# Values estimated by a neural network for real and hypothetical materials

Formula; Symmetry; Case; Method; Remark; Result
V12Re3Tc; Cmmm; -; ML-r²SCAN; -; shear modulus G 72 GPa
Sr2Ir3ZnGa4; P-4m2; -; ML-r²SCAN; -; Drude plasma frequency 4.1 eV
Zr2C (dizirconium carbide); P-3m1; (0001) slab; ML-r2SCAN+rVV10; -; surface formation energy 1.7 J/m^2
rhodium(110)–single-layer bismuth telluride interface; -; -; ML-r2SCAN+rVV10; -; Wad (unrelaxed) 3.3 J/m^2
K4Au8Ge(401) slab; C2/m; -; ML-r²SCAN; -; surface formation energy 0.5 J/m^2
NaSr2NdTi4O12(001) slab; P-42m; -; ML-r2SCAN+rVV10; -; surface formation energy 1.4 J/m^2
PdSb2 on Ga2AsSb(110); -; -; ML-r²SCAN; -; interface energy 0.7 J/m^2
Si/Si0.46875Ge0.53125 on Si0.25Ge0.75(001); -; -; ML-HSE06 + SOC; this method failed a lab check; ΔEv (Si relative to Si0.46875Ge0.53125) -0.3 eV
Zr in the Pt matrix (T = 550 K); -; -; ML-r²SCAN; -; ΔG_seg (bulk → GB) -0.2 eV
AlNbO4 (aluminum orthoniobate); C2/m; substitutional Mg on the Al site; an ML model of the study of a defect (r2SCAN, against HSE06's band edges); further charges may be stable; E_f(defect) at EF = (EV + EC)/2 for the most favorable chemical potentials 0.9 eV
Mg5Al5SnIr8Cl; Pm; (20-1) surface; an ML model of the study of adsorption in HSE06+D4 (starting from r2SCAN's structures); -; energy change on sulfur adsorption using the HSE06 hybrid functional with Grimme's D4 dispersion -1.8 eV
Ag2MnGeTe4; I-42m; -; ML-r2SCAN+rVV10; -; ΔHf -0.2 eV atom⁻¹
Sr3HgO4; P-43m; Cl on O's site; ML-r2SCAN+rVV10 with HSE06 band edges; further charges may be stable; ε(0/−) − Ev 2.4 eV
Ba2CdO3; Cmc2_1; -; ML-DD-r2SCANH with spin-orbit coupling; -; estimated band gap Eg 3.9 eV
La-Si-Mg-O glass (cation ratio La:Si:Mg = 41:36:23); -; -; ML-r²SCAN; a learned potential made the glass; estimated electronic band gap taking tail states into account 4.4 eV
amorphous Fe80Si16Ga4; -; -; ML-r²SCAN; a learned potential made the glass; density 7.2 g/cm^3
Ac2Zn2O5; C2/c; -; ML-r²SCAN; without LO-TO splitting; highest optical phonon frequency at Γ 615 1/cm
rhombohedral Ca2PI(10-14)/cubic ScNiSb(110); -; -; ML-r2SCAN+rVV10 with HSE06 band edges; -; ΔEv (Ca2PI relative to ScNiSb) -1.6 eV
K3Mg3Fe2O8; P2_1/m; -; ML-HSE; -; estimated band gap Eg 1.5 eV
BaZnSi4Ge7O24; P2_1; Ba and Zn on each other's sites, charge: 0; ML-r²SCAN; -; energy cost of swapping two nearby atoms 3.1 eV
TlNiMoCl6; P312; -; ML-r2SCAN+U+rVV10; -; hole effective mass mp* 2.3 mₑ
interface between cobalt(0001) and titanium dioxide (110) (brookite structure); -; -; ML-r2SCAN+rVV10 with HSE06 band edges; -; Schottky barrier height for electrons 0.4 eV
GaAu4(121) slab; I4/m; -; ML-r2SCAN+rVV10; -; electron work function 5.0 eV
Sn3GeO5(101) slab; P2_1; from the bulk band edges; ML-HSE; -; ionization potential 5.2 eV